Estimates, from a fitted model

For each compound: ML-estimated volume per atom [Å³]; ML-estimated enthalpy of formation from the elements [eV/atom]
KThCuSe3 = 27.5 -1.50
Am2As3O10 = 13.61 -2.30
SrPuSi3 = 21.8 -0.62
Th2Ir = 26.9 -0.74
orthorhombic UH3I5N2O5 (No. 29) = 22.7 -0.95
Th6Ti23 = 20.6 -0.03
U3Ag3Sb4 = 24.3 -0.46
K5U4PaBi2O20 = 16.32 -2.85